Estimated by a model fitted to DFT

Formula & Functional & Remark & Work of separation W_sep [J/m^2] \\
\hline
film of Mo5Si3(110) on NiSi(011) & ML-predicted r2SCAN+rVV10 & - & 3.56 \\
film of ZnGa2S4(100) on BaS(100) & ML-predicted r2SCAN+rVV10 & - & 0.32 \\
Pt(001) on V-ended VB2(0001) (aluminium diboride structure) & ML-predicted r2SCAN+rVV10 & this method has passed no lab check, and failed one on pairs that react & 6.24 \\
film of HfTe5(010) on LaH2(111) & ML-predicted r2SCAN+rVV10 & - & 1.43 \\
film of BaMoO3(100) on InS(100) & ML-predicted r2SCAN+rVV10 & this method failed a lab check: work of separation & 0.99 \\
F-43m AlSb(110) on R-3m Sr3P2O8(01-12) & ML-predicted r2SCAN+rVV10 & - & 0.54 \\
film of Ta3N5(001) on Ca2Ga2O5(010) & ML-predicted r2SCAN+rVV10 & - & 1.87 \\
film of Ni3N(0001) on Li2S(110) & ML-predicted r2SCAN+rVV10 & this method failed a lab check: work of separation & 1.41 \\
film of Fe3C(010) on CuBSe2(103) & ML-predicted r2SCAN+rVV10 & this method failed a lab check: work of separation & 1.99 \\
film of Nb3Pt(111) on hexagonal C(0001) & ML-predicted r2SCAN+rVV10 & - & 1.14 \\
Pmmn Cu3Al(100) on Fm-3m Co(110) & ML-predicted r2SCAN+rVV10 & - & 3.35 \\
film of Ti(0001) on CuPN2(100) & ML-predicted r2SCAN+rVV10 & this method failed a lab check: work of separation & 4.58 \\